Approximate values from a learned model for known or invented materials (not first-principles results):

[ML-r2SCAN] GaMgNi₇Sc₄Sr (P6₃/mmc, no. 194): ε″ (interband, 0.75 eV) = 48.9
[ML-r2SCAN] Ag₃BaGa (I4mm, no. 107): ε″ (interband, 0.75 eV) = 43.7
[ML-r2SCAN] ZrNiRhSi2 (I-4m2): ε″ (interband, 0.75 eV) = 40.7
[ML-r2SCAN] B₃OY₈ (R3̄m, no. 166): ε″ (interband, 0.75 eV) = 26.9
[ML-r2SCAN] CrGe₂Mo₂ (P4/mbm, no. 127): ε″ (interband, 0.75 eV) = 44.5
[ML-r2SCAN] Fe₂N₃Sc₃Zr₂ (I4/mmm, no. 139): ε″ (interband, 0.75 eV) = 20.7
[ML-r2SCAN] AuGa₃Sr₄Y₂ (P4̄m2, no. 115): ε″ (interband, 0.75 eV) = 38.8
[ML-r2SCAN] Ga₂GeSb₄Si₂Zr₁₈ (Amm2, no. 38): ε″ (interband, 0.75 eV) = 41.3
[ML-r2SCAN+rVV10] Y4AlSSe2 (P2/m): ε″ (interband, 0.75 eV) = 21.3
[ML-r2SCAN] Y3Se4 (I4/mmm): ε″ (interband, 0.75 eV) = 0.86
[ML-r2SCAN] CMnTa₂ (P6₃/mmc, no. 194): ε″ (interband, 0.75 eV) = 39.5
[ML-r2SCAN] HfLaMoP₃ (P2₁/m, no. 11): ε″ (interband, 0.75 eV) = 22.6